ML estimates for real and hypothetical materials

[ML-HSE06] Ga2Se3 in P21/m, (10-1) surface, from the bulk band edges: ionization energy = 6.06 eV
[ML-r2SCAN] triclinic V3BiSr4Rb4O16(012) surface in P-1, from the bulk band edges: ionization energy = 5.43 eV
[ML-HSE06] rhombohedral rubidium niobate(11-20) surface in R3m, from the bulk band edges: ionization energy = 7.40 eV
[ML-HSE06] TlInS2 in I4/mcm, (332) surface, from the bulk band edges: ionization energy = 5.33 eV
[ML-HSE06] hexagonal IrCsF6(11-24) surface in P63/mmc, from the bulk band edges: ionization energy = 8.55 eV
[ML-HSE06] hexagonal BeMgC(10-10) surface in P63/mmc, from the bulk band edges: ionization energy = 3.28 eV
[ML-HSE06] triclinic C9H11Ca2NO13(10-1) surface in P-1, from the bulk band edges: ionization energy = 7.07 eV
[ML-HSE06] monoclinic Lu2YLaTe6(100) surface in Cc, from the bulk band edges: ionization energy = 5.24 eV
[ML-HSE06] monoclinic PbCu2F8(111) surface in C2/m, from the bulk band edges: ionization energy = 9.88 eV
[ML-r2SCAN+rVV10] triclinic Co18H20Cu2I2N2O4S2(1-11) surface in P-1, from the bulk band edges: ionization energy = 4.85 eV
[ML-r2SCAN] monoclinic BiCa2(001) surface in P21/m, from the bulk band edges: ionization energy = 2.66 eV
[ML-HSE06] rhombohedral YBa2SbO6(11-20) surface in R-3, from the bulk band edges: ionization energy = 7.04 eV
[ML-HSE06] monoclinic MnCeNa2Se4(110) surface in P2/m, from the bulk band edges: ionization energy = 5.20 eV
[ML-HSE06] triclinic Al7GaY8O24(001) surface in P-1, from the bulk band edges: ionization energy = 7.07 eV
[ML-r2SCAN] NaLi3GeO4 in C2/c, (100) surface, from the bulk band edges: ionization energy = 5.17 eV
[ML-HSE06] monoclinic HfY2Rb2Se6(201) surface in C2/m, from the bulk band edges: ionization energy = 5.07 eV
[ML-HSE06] monoclinic MoCdZnS5(10-1) surface in C2, from the bulk band edges: ionization energy = 6.44 eV
[ML-HSE06] In4GeP2Se in I-42m, (102) surface, from the bulk band edges: ionization energy = 5.37 eV
[ML-HSE06] SnGe2Si in I-42d, (213) surface, from the bulk band edges: ionization energy = 4.77 eV
[ML-r2SCAN] monoclinic W6Bi4Hg2V3Lu3O32(001) surface in C2/c, from the bulk band edges: ionization energy = 4.74 eV
[ML-HSE06] Cs2Se2S in Pmc21, (120) surface, from the bulk band edges: ionization energy = 4.19 eV
[ML-r2SCAN+rVV10] monoclinic HfLaSbO6(10-1) surface in P21/m, from the bulk band edges: ionization energy = 6.84 eV
[ML-HSE06] monoclinic barium zirconium oxide(100) surface in Cm, from the bulk band edges: ionization energy = 5.75 eV
[ML-HSE06] orthorhombic copper aluminium ditelluride(110) surface in Pna21, from the bulk band edges: ionization energy = 5.35 eV
[ML-HSE06] tetragonal OsRb2O2Cl4(001) surface in I4/mmm, from the bulk band edges: ionization energy = 6.50 eV
[ML-HSE06] SrTiBi16F12 in P-1, (01-1) surface, from the bulk band edges: ionization energy = 4.61 eV
[ML-HSE06] Cu2MgSnS4 in Pmn21, (001) surface, from the bulk band edges: ionization energy = 5.71 eV
[ML-r2SCAN+rVV10] monoclinic BiSr3As(011) surface in P21/c, from the bulk band edges: ionization energy = 3.18 eV
[ML-HSE06] triclinic Ga4Cu3O9(001) surface in P-1, from the bulk band edges: ionization energy = 7.44 eV
[ML-r2SCAN] triclinic ThGdBr3Cl3(10-2) surface in P1, from the bulk band edges: ionization energy = 4.57 eV
[ML-r2SCAN] monoclinic SnSr2O2S2(20-1) surface in C2/m, from the bulk band edges: ionization energy = 4.78 eV
[ML-HSE06] triclinic SnTh4Y2Se12(011) surface in P-1, from the bulk band edges: ionization energy = 5.64 eV